Surrogate-model predictions

bixbyite Sc2O3, P on Sc's site next to Zn on Sc's site; ML-predicted HSE06; reaction energy gain for P_Sc(0) + Zn_Sc(-1) → P_Sc–Zn_Sc(-1): 0.55 eV
low quartz (SiO2), O at an interstitial site as a nearest neighbour of one Mg atom in place of a host Si atom; estimated HSE06 (remark: shallow levels aren't counted); transition level for -2/-4 relative to the VBM: 5.87 eV
monoclinic ZrO2 in P21/c, extra, interstitial Li atom beside In on the Zr site; estimated HSE06; binding energy (positive if they attract) (Fermi level at the conduction band's bottom): 0.28 eV
wurtzite ZnO, first-neighbour pair formed by the Mn_Zn substitutional defect and Fe occupying one Zn site; estimated HSE06; stabilization energy of the pair in Fe_Zn(+1) + Mn_Zn(+1) → Fe_Zn–Mn_Zn(+2): -0.28 eV
zinc-blende GaAs, nearest-neighbor pair of Cu in place of one Ga atom and Ba replacing a Ga atom; ML-predicted HSE06; binding energy (positive if they attract) (Ba_Ga(+1) + Cu_Ga(-1) → Ba_Ga–Cu_Ga(0)): 0.71 eV
silicon, Zn at a site normally held by Si and one Mn atom in an interstitial position on neighbouring sites; surrogate HSE06; binding energy (positive if they attract) (Zn_Si(-1) + Mn_i(+1) → Zn_Si–Mn_i(0)): 2.01 eV
zinc-blende GaP, Br in interstitial configuration [-1]; ML-predicted r2SCAN; long-range migration barrier: 1.04 eV
polar orthorhombic HfO2, nearest-neighbour pair of a single W atom replacing Hf and a vacant O site; surrogate HSE06 (remark: shallow levels aren't counted); transition level above valence band (-1/-2): 4.76 eV
2H-MoS2 in P63/mmc, first-neighbour pair formed by Mg substituting for Mo and a vacancy left by a missing Mo atom; ML-HSE06; association energy for Mg_Mo(-1) + v_Mo(-1) → Mg_Mo–v_Mo(-2): 1.46 eV
4H-SiC, Ti occupying one Si site as a nearest neighbour of a single Zn atom replacing Si; ML-estimated HSE06 (remark: shallow levels aren't counted); depth of the 0/-1 level below the CBM: 2.73 eV
bixbyite In2O3, Se_O-O_i complex; estimated HSE06 (remark: shallow levels aren't counted); transition level for +5/+2 relative to the VBM: 0.74 eV
BeO, vacancy-mediated Cl_O (V_O partner) [+1], wurtzite; ML-HSE06; migration barrier: 5.16 eV
Si2N2O in Cmc21, Cl-on-N substitution paired with Cr at an interstitial site at nearest-neighbour distance; ML-HSE06 (remark: shallow levels aren't counted); transition level above valence band (0/-1): 5.52 eV
CaF2 in Fm-3m, interstitial Mo diffusion, fluorite-type, charge +2; ML-estimated r2SCAN; activation energy for migration: 2.14 eV
wurtzite AlN in P63mc, In on the Al site paired with Y on the Al site; surrogate HSE06; binding energy, neutral complex from neutral partners: -0.09 eV
β-Ga2O3, S at an O site paired with an extra, interstitial Be atom; ML-HSE06 (remark: shallow levels aren't counted); +4/+2 ionization level above the VBM: 1.1 eV
Hf0.5Zr0.5O2 in hafnia's polar orthorhombic form, with Hf and Zr in alternate (001) planes, nearest-neighbour configuration of the Sc-on-Hf substitution and a single Sb atom replacing Zr; estimated HSE06 (remark: shallow levels aren't counted); position of the +1/0 level above the VBM: 0.56 eV
α-Al2O3, Ba at an Al site next to a vacancy on the O site; estimated HSE06; binding energy (attraction positive) for Ba_Al(-1) + v_O(+1) → Ba_Al–v_O(0): 2.75 eV
bulk 2H-WS2, Hf on W's site next to Ti on W's site; ML-HSE06 (remark: shallow levels aren't counted); thermodynamic -2/-3 level above the valence band: 1.31 eV
InGaZnO4 in P2/m, single P atom replacing O next to a single O interstitial, an ordered alloy; ML-estimated HSE06 (remark: shallow levels aren't counted); thermodynamic +1/-1 level above the valence band: 2.66 eV
TiSi2, vacancy-mediated Co_Si (V_Si partner), C54; ML-predicted r2SCAN; migration barrier: 1.3 eV
cubic CeO2, first-neighbour pair formed by a single C atom replacing O and substitutional Sc on the Ce site; ML-predicted HSE06; complex binding energy, C_O(+2) + Sc_Ce(-1) → C_O–Sc_Ce(+1): 1.48 eV
zinc-blende CdTe in F-43m, substitutional As on the Cd site adjacent to Hf substituting for Cd; ML-predicted HSE06; energy lowering upon pairing, As_Cd(+1) + Hf_Cd(+2) → As_Cd–Hf_Cd(+3): -0.3 eV
zinc-blende SiGe in F-43m, nearest-neighbor pair of an extra, interstitial lithium atom and substitutional calcium on the silicon sublattice, an ordered alloy; ML-predicted HSE06; binding energy for Ca_Si(-2) + Li_i(+1) → Ca_Si–Li_i(-1): 0.94 eV